According to ML-r²SCAN, Fe2Co2La [P21/c] has a plasma frequency of 2.2 eV.

According to ML-r²SCAN, ZrSr3N [Pm-3m, No. 221] has a plasma frequency of 2.5 eV.

According to ML-r²SCAN, Y4O5 [Pbam, No. 55] has a plasma frequency of 2.4 eV.

At the ML-r²SCAN level, ZnPdNb [Pnma, No. 62] shows a plasma frequency of 4.3 eV.

According to ML-r²SCAN, Yb2CoAsO6 [C2/m] has a plasma frequency of 0.7 eV.

At the ML-r²SCAN level, IrCuSc2 [P4/mmm, No. 123] shows a plasma frequency of 5.0 eV.

At the ML-r²SCAN level, Co3FeCa4Ge4 [P2/c, No. 13] shows a plasma frequency of 1.7 eV.

At the ML-r²SCAN level, SnPdNiZr [Immm, No. 71] shows a plasma frequency of 3.5 eV.